Estimated by a model fitted to DFT

monoclinic Ba₂Bi₂O₅(100)/orthorhombic AlGaN₂(110) [wurtzite (10-10)] | ML-r2SCAN+rVV10 | ideal work of separation: 0.95 J m-2
cubic ZnGa₂O₄(110)/monoclinic BaBiO₃(101̄) | ML-r2SCAN+rVV10 | ideal work of separation: 1.61 J m-2
cubic Ag(100)/cubic Co₂MnSi(111) | ML-r2SCAN+rVV10 | ideal work of separation: 2.66 J m-2
cubic HfN(100)/cubic PrCd(110) | ML-r2SCAN+rVV10 | ideal work of separation: 1.9 J m-2
P-421m BaSe3(100) on R-3m SnSb2Te4(0001) | ML-r2SCAN+rVV10 | ideal work of separation: 0.33 J m-2
cubic PtAl(110)/cubic CuI(110) | ML-r2SCAN+rVV10 (remark: this method failed a lab check: work of separation) | ideal work of separation: 1.01 J m-2
hexagonal Hf(101̄0)/hexagonal MoC(112̄0) | ML-r2SCAN+rVV10 | ideal work of separation: 5.7 J m-2
tetragonal In(001)/cubic Mo(111) | ML-r2SCAN+rVV10 | ideal work of separation: 2.89 J m-2
cubic ScB₁₂(100)/cubic TiTc(111) | ML-r2SCAN+rVV10 | ideal work of separation: 4.43 J m-2
cubic NbFeSb(110)/hexagonal CdS(112̄0) | ML-r2SCAN+rVV10 | ideal work of separation: 1.48 J m-2
rhombohedral Y₂C(0001)/orthorhombic CuTe(001) | ML-r2SCAN+rVV10 | ideal work of separation: 2.15 J m-2
tetragonal ScVO₄(110)/rhombohedral NaRhO₂(101̄4) | ML-r2SCAN+rVV10 | ideal work of separation: 1.06 J m-2